Machine-learning estimates, not calculations

## monoclinic ZrO2 (space group P21/c), sulfur replacing an oxygen atom beside lanthanum in place of one zirconium atom
ML-HSE06 results
remark: shallow levels aren't counted
-1/-2 level, VBM-referenced: 5.2 eV

## bixbyite In2O3, Y substituting for In beside substitutional P on the In sublattice
ML-HSE06 results
stabilization energy of the pair in P_In(0) + Y_In(0) → P_In–Y_In(0): 0.32 eV

## wurtzite GaN (space group P63mc), As on Ga's site next to Si on Ga's site
ML-estimated HSE06 results
binding energy of the pair in charge state +1: 0.24 eV

## 4H-SiC, Ge replacing a C atom paired with Sb substituting for C
ML-estimated HSE06 results
complex binding energy, Ge_C(+1) + Sb_C(+1) → Ge_C–Sb_C(+2): -0.25 eV